compound & space group & case & method & remark & result \\
\hline
CdNiBi & F-43m & (111) surface & an ML model of the study of adsorption in HSE06+D4 (starting from r2SCAN's structures) & - & Cl adsorption energy (HSE06+D4) -1.17 eV \\
amorphous Si0.6Zn0.4O1.6 on top of 4H-SiC & - & - & ML-r2SCAN with hybrid band edges & a learned potential made the glass; this method failed a lab check & conduction band offset (Si0.6Zn0.4O1.6 minus 4H-SiC) 0.98 eV \\